Approximate values: calculated results with some random noise added.

Result for the Fd-3m MgAl2O4 (110)/Pm-3m CsPbCl3 (110) heterointerface, approximate r2SCAN+rVV10 with HSE06 band edges level, valence offset (film less substrate): about -3.05 eV.
The migration barrier (in all three dimensions) obtained with approximate r2SCAN for interstitial Ti (Ti_i) diffusion in gallium monophosphide (No. 216, zinc-blende, charge state +1, unpaired electrons: 3) is 1.89 eV.
Based on approximate r2SCAN (VASP, relaxed), the segregation energy from the bulk for substitutional C on Si site 3 (1 Ni and 3 Si neighbors) in layer 1 of the a-Ni0.50Si0.50/Si interface (sample 3) is estimated at about 0.49 eV.
With the approximate HSE06 functional, the transition level above valence band (+1/0) for a substitutional B impurity at the Si site in zircon-type hafnium(IV) silicate works out to about 0.58 eV.
Entry for the YOI/GaSe vdW heterojunction: approximate r2SCAN+rVV10 with HSE06 band edges electron barrier from the lower sheet into the upper = 0.56 eV.
System: interstitial Ta (Ta_i) diffusion in zinc telluride (No. 216, zinc-blende, charge state +2, unpaired electrons: 3) (remark: The search reached its limit of time before it had tried every likely hop, so a lower path is likelier than usual; If the spin changes on the way, to 1 unpaired electrons, the barrier in r2SCAN could be as low as 1.74 eV); functional: approximate HSE06; migration barrier (in all three dimensions): about 2.10 eV.
The segregation energy at the deepest site obtained with approximate r2SCAN for Pd with Au in solid solution (800 K) is -0.17 eV.
Our approximate r2SCAN estimate of the binding energy (positive if they attract) (C_Si(0) + H_i(0) → C_Si–H_i(0)) for substitutional C neighboring an interstitial H atom in c-elemental silicon is 0.8 eV.
For interstitial W (W_i) diffusion in yttrium oxide fluoride (No. 166, rhombohedral, charge state +2) (remark: In r2SCAN the search met a form with two or more host atoms on other elements' sites, 3.1 eV under the path's top), the approximate r2SCAN upper bound on the migration barrier (in all three dimensions) is 5.59 eV.
Result for Ta migration by the vacancy mechanism in TiN (Fm-3m, rock-salt, on Ti's site, paired with a vacancy of Ti), approximate r2SCAN level, top of the highest hop in which the guest moves: about 4.7 eV.
The approximate HSE06+SOC number for the shift of the electron barrier of Se for Si in plane 1 (site 1, with 3 Ti, 2 Ge and 1 Si as neighbours) at a contact of amorphous Ti0.50(Si,Ge)0.50 on Si0.5Ge0.5, sample 2 is 0.3 eV.
We report the approximate HSE06 binding energy (positive if they attract) (between neutral defects) for a Hf monovacancy neighboring an interstitial Li atom in monoclinic hafnium(IV) oxide (remark: the host may rearrange around v_Hf–Li_i(0); the host may rearrange around v_Hf(0)) as 5.90 eV.
The approximate r2SCAN prediction for the migration barrier (within the (0 0 1) plane) of interstitial Ge (Ge_i) diffusion in tungsten(IV) sulfide (No. 194, bulk 2H, charge state 0) (remark: r2SCAN's barrier changed by -0.12 eV from the smaller supercell to the larger, so it may not be converged in the cell's size) is about 1.0 eV.
Here the segregation energy (from the interior of Si0.5Ge0.5) for tin replacing germanium or silicon at the interface of Si0.5Ge0.5 grown on (001)-oriented germanium (1.55 × 10¹⁴ atoms per square centimeter) (remark: the alloy is an ordered stand-in) is given by approximate r2SCAN as 0.0 eV.
The electron barrier from the lower sheet into the upper that approximate r2SCAN+rVV10 with HSE06 band edges assigns to ZrNCl on PtSe2 is -0.66 eV.
For reference, the approximate HSE06 transition level above valence band (-2/-4) for a Hf monovacancy in hafnium(IV) silicate (No. 141) (remark: v_Hf(-4) may not be converged) is about 2.24 eV.
Within the approximate HSE06 approximation, the metastable transition level above valence band (+2/+1) for an O monovacancy neighboring an interstitial H atom in baddeleyite (zirconium(IV) oxide) (remark: the atom fills the vacancy) takes the value about 1.45 eV.
The entry for the WTeS/WSe2 vdW heterojunction records the approximate r2SCAN+rVV10 with HSE06 band edges electron barrier from the lower sheet into the upper as -0.83 eV.
